A fitted model's guesses.

MoMnCO6 in P21/c, #14 by ML-r2SCAN+U -> bulk modulus 54 GPa
BeMn4Te5 in I-4, #82, Cu interstitial defect, growth conditions most conducive to defect formation by ML-r2SCAN+rVV10 with HSE06 band edges (remark: further charges may be stable) -> defect formation energy E^f for a mid-gap Fermi level 1.24 eV
Al2O3 with a crystalline Zr3AlN4 overlayer, interfacial oxygen 4.5 nm⁻² by ML-r2SCAN (remark: a learned potential made the glass) -> work of separation W_sep without relaxation 4.58 J/m^2
PbCuY(11-20) surface in P63mc, #186 by ML-r2SCAN -> surface energy per unit area 1.19 J/m^2
monolayer MoSe2 on Ti3C2Cl2 by ML-r2SCAN+rVV10 with HSE06 band edges (remark: this method failed a lab check) -> electron barrier height 0.82 eV
interface of Al0.125Ga0.875As0.5625Sb0.4375 with In0.9375Al0.0625P on a (110) GaSb substrate by ML-HSE06+SOC (remark: this method failed a lab check) -> barrier height for holes going from Al0.125Ga0.875As0.5625Sb0.4375 to In0.9375Al0.0625P 0.65 eV
Pd7O3 in P63mc by ML-r2SCAN -> plasma frequency 2.00 eV
Mo4NiCuCo10 in P2/c, #13 by ML-r2SCAN -> bulk modulus 223 GPa
MnEuFrSe3 in Cmcm, #63 by ML-r2SCAN+rVV10 -> bulk modulus 26.1 GPa
Nb3Te (111) deposited on Li3P (0001) by ML-r2SCAN+rVV10 with HSE06 band edges (remark: this method failed a lab check) -> electron barrier height -0.10 eV
Ba4SrCaTe2O12 in Cc by ML-r2SCAN+rVV10 -> enthalpy of formation -2.64 eV/atom
Mo4CsTe2S6 in P-1, #2 by ML-r2SCAN -> estimated bandgap energy 0.00 eV
amorphous 73HfO2–13SiO2–14GeO2 (mol%) by ML-r2SCAN+rVV10 (remark: a learned potential made the glass) -> E_form -3.34 eV/atom
Cs5Ge2TeSe4S2 in P-1, #2 by ML-r2SCAN -> ε_s 7.2
SnCs2BaSe3S in P1, #1 by ML-HSE06 -> optical permittivity ε_opt 4.08
TiCaNa2O4 in R3, #146 by ML-r2SCAN+U, with HSE06's ε∞ -> ε_s 7.2